Estimates for ideal, clean interfaces

estimated r²SCAN+rVV10 gives orthorhombic Ca3SiO(110) with a cubic Si(111) overlayer a work of separation of 2.06 J/m².
estimated r²SCAN+rVV10 predicts that the Rh(001)/SrMoO4(001) interface (remark: this method failed a lab check: a work of adhesion's change between two substrates) has a work of separation of 0.97 J/m².
estimated r²SCAN+rVV10 predicts that orthorhombic CaTi2O4(001) with a hexagonal VP(10-10) overlayer has a work of separation of 1.42 J/m².
estimated r²SCAN+rVV10 predicts that fluorite CaF2(110) with an orthorhombic YSi(111) overlayer (remark: this method failed a lab check: work of separation) has a work of separation of 0.79 J/m².
estimated r²SCAN+rVV10 gives P42/mnm Ti2N(111) on R-3m RbHoO2(10-11) (remark: this method failed a lab check: work of separation) a work of separation of 0.91 J/m².
estimated r²SCAN+rVV10 gives rhombohedral Bi2Se3(0001) with a monoclinic NbTe2(10-1) overlayer (remark: this method failed a lab check: work of separation) a work of separation of 0.2 J/m².
estimated r²SCAN+rVV10 predicts that rhombohedral RbSmSe2(0001) with a cubic Pd13Te3(111) overlayer (remark: this method failed a lab check: work of separation) has a work of separation of 0.62 J/m².
estimated r²SCAN+rVV10 gives orthorhombic Ni2Ge(001) with a cubic NbC(100) overlayer a work of separation of 2.76 J/m².